KO(110) covered by Cr2AlC(0001), coincidence cell 2 was studied in ML-r2SCAN+rVV10 (remark: this method failed a lab check), where its work of separation per unit area equals 1.99 J/m².